Note: every value here is a machine-learned estimate of the named method's result; none was calculated or measured. Some random noise has been added.

Estimated HSE06 puts the association energy for neutral defects (positive means attraction) for Nb on Ge's site next to interstitial Hf in diamond-cubic Ge (Fd-3m) at about 1.8 eV.
Checked the estimated HSE06 binding energy (positive if they attract) (between neutral defects) for the Al-O pair (Al(i)–O(S)) in 2H-WS2 and got 0.4 eV.
For the relaxed adhesion energy (work per area to split the interface, minimized over which surface keeps the impurity) of BeAl2O4(100) coated with Ag(001), with Mn at 3.1 atoms per nm² at the boundary (remark: not checked against measurements), estimated r2SCAN yields about 1.9 J/m².
Turning to the Cd_Ge–Cr_i pair in zinc-blende SiGe (F-43m, cubic, an ordered alloy), the estimated HSE06 complex binding energy for neutral pair from neutral constituents (positive = bound) amounts to 2.0 eV.
Modelling a single Fe interstitial bound to a vacancy whose nearest neighbours include four Sb in elemental silicon with estimated HSE06, one finds that the capture energy (drop in energy on adding one neutral interstitial to the neutral cluster) is about 1.38 eV.
For the interfacial segregation energy (energy at the preferred interface site, taking the semiconductor interior as zero) of a substitutional Si atom at the Ge(110) face beneath a layer of HfAl3 (remark: an idealized interface), estimated r2SCAN yields 0.0 eV.
Question: For a defect pair of H in an interstitial position and Mn in an interstitial position in tetragonal strontium titanate (I4/mcm), what is the pairing energy (isolated defects minus complex) for neutral pair from neutral constituents in estimated HSE06? Answer: 0.7 eV.
Our estimated r2SCAN estimate of the segregation energy per dopant atom for a single Be atom replacing Si at the interface that SiGe(110) forms with Tl (remark: an idealized interface) is -0.7 eV.
In the estimated r2SCAN description of an interface holding 3.0 O atoms per square nanometre between Au(111) and Co-terminated CoSi(111) (remark: not checked against measurements), the relaxed separation work (lower of the values for leaving the impurity on the film or on the substrate) is 1.41 J/m².
Modelling the C interstitial placed at the SrSi-on-Ge(100) interface (remark: an idealized interface) with estimated r2SCAN, one finds that the dopant segregation energy (best interface site relative to the semiconductor interior, negative if the interface is preferred) is -2.4 eV.
With exchange and correlation described by estimated HSE06, the binding energy Eb (energy cost of separating the pair) for neutral pair from neutral constituents for a Co–Ta defect pair (CoZr–TaZr) in monoclinic zirconium oxide is 3.6 eV.
The relaxed adhesion energy (work per area to split the interface, minimized over which surface keeps the impurity) for Pt(001) on WO3(010) with 7.2e14 S atoms per square centimetre trapped beneath the film (remark: this method failed a lab check: a work of adhesion's change between two substrates), according to estimated r2SCAN+rVV10, is 0.5 J/m².
